# Neural-network predictions for known or invented materials (not simulated directly)

When amorphous GeAsSe (atomic ratio Ge:As:Se = 16:30:54) is calculated with ML-r²SCAN+rVV10 (remark: a learned potential made the glass), the elastic modulus (E) is 16.8 GPa. We ran ML-r²SCAN+rVV10 on amorphous AgGaAs (atomic ratio Ag:Ga:As = 30:21:49) (remark: a learned potential made the glass) and found that its elastic modulus (E) is 50.3 GPa. We ran ML-r²SCAN+rVV10 on amorphous GaTeSeS (atomic ratio Ga:Te:Se:S = 14:18:30:38) (remark: a learned potential made the glass) and found that its elastic modulus (E) is 19.5 GPa. When amorphous In9Te66P25 is calculated with ML-r²SCAN+rVV10 (remark: a learned potential made the glass), the elastic modulus (E) is 21.8 GPa. We ran ML-r²SCAN+rVV10 on amorphous Ge48B33Si19 oxide (remark: a learned potential made the glass) and found that its elastic modulus (E) is 40.9 GPa. We ran ML-r2SCAN meta-GGA on amorphous Si52P19W14Nb15 (remark: a learned potential made the glass; the modulus is about 15% above a fully relaxed glass's) and found that its elastic modulus (E) is 151 GPa. When amorphous AlCuB (atomic ratio Al:Cu:B = 72:6:22) is calculated with ML-r2SCAN meta-GGA (remark: a learned potential made the glass; the modulus is about 15% above a fully relaxed glass's), the elastic modulus (E) is 107 GPa. When amorphous Bi₂₄.₈Ga₁₅.₂O₆₀ is calculated with ML-r²SCAN+rVV10 (remark: a learned potential made the glass), the elastic modulus (E) is 53 GPa. When amorphous TaAuP (atomic ratio Ta:Au:P = 57:38:5) is calculated with ML-r2SCAN meta-GGA (remark: a learned potential made the glass; the modulus is about 15% above a fully relaxed glass's), the elastic modulus (E) is 126 GPa. When amorphous Si₃₄Zr₈O₅.₈N₅₂.₂ is calculated with ML-r²SCAN+rVV10 (remark: a learned potential made the glass), the elastic modulus (E) is 209 GPa. We ran ML-r²SCAN+rVV10 on amorphous Ti44Hf35Al21 oxide (remark: a learned potential made the glass) and found that its elastic modulus (E) is 139 GPa. We ran ML-r²SCAN+rVV10 on amorphous Hf₁₉Al₉.₇Zr₈.₆O₄₈.₉N₁₃.₈ (remark: a learned potential made the glass) and found that its elastic modulus (E) is 156 GPa.